A fitted model's guesses for real and hypothetical materials (not calculations)

[ML-HSE06 on a learned potential's paths] Cu2(TeO3)I2 in No. 56, diffusion of interstitial copper, ion charge: 2, path: the easiest: activation barrier for hopping = 0.35 eV
[ML-HSE06 on a learned potential's paths] GaSiSe in R-3m, Si migration by the vacancy mechanism, charge: 3, path: the easiest: activation barrier for hopping = 1.21 eV
[ML-r2SCAN on a learned potential's paths] GaO2 in No. 205, gallium vacancy migration, ion charge: 2, path: the easiest: activation barrier for hopping = 1.85 eV
[ML-r2SCAN on a learned potential's paths] RbNa3WO5 in C2/m, Na migration by the vacancy mechanism, charge: 2, path: the easiest: activation barrier for hopping = 0.56 eV